Estimates, from a fitted model

For each compound: ML-estimated Debye temperature θ_D [K]; ML-estimated thermal conductivity λ [W/(m K)]; ML-estimated bulk modulus [GPa]
NdV$_{2}$Si$_{2}$ = 420, 12.5, 110
Mn4N5 = 525, 14.3, 130
CdIn0.72Ga1.28SiAs4 = 282, 3.38, 72
ZnSeS = 302, 2.01, 75
YCuGe = 351, 10.6, 90
Sr$_{3}$Cr$_{2}$(TiO$_{4}$)$_{3}$ = 560, 2.69, 150
C$_{6}$Br$_{6}$ = 168, 2.70, 12
CsAsCSe = 117, 1.06, 13
LaNi0.1P1.9 = 336, 2.35, 80
KMgBiO$_{3}$ = 279, 1.64, 48
TiNiNb$_{2}$ (Im$\bar{3}$m) = 324, 15.2, 170
Ca0.25Mg0.75O = 803, 11.9, 140
MgCr$_{1.75}$Rh$_{0.25}$O$_{4}$ = 601, 8.2, 190
AgCu$_{3.92}$Na$_{0.08}$Se$_{3}$ = 198, 0.78, 69
K$_{2}$LiP$_{5}$H$_{10}$O$_{19}$ = 381, 1.11, 27
SrSe2O2 = 250, 1.63, 44